Exercise 4. Use the fact that the ML-estimated lattice constant a of BO<sub>4</sub>V (space group I4<sub>1</sub>/amd) is 0.684 nm.
Nominal ML-estimated lattice constant a of Li6LuCl8 [Fm-3m]: 1.06 nm
entry: NdO<sub>2</sub> | ML-estimated energy of formation | -3.3 eV/atom
yeah CeTe<sub>3</sub>Tl<sub>3</sub> has an ML-estimated E_g of 1.33 eV
Right, the ML-estimated highest zone-centre phonon frequency of CuGe<sub>2</sub>Li<sub>2</sub> is 400 cm⁻¹.
The ML-estimated energy gap of Cd0.75Ca0.25La2S4 is close to 2.92 eV.
Parameter used for CuDyPbSe<sub>3</sub> — ML-estimated fundamental band gap: 1.3 eV
Hint: Er<sub>2</sub>Se<sub>7</sub>Si<sub>2</sub> has an ML-estimated volume per atom V₀ of 23.0 Å³.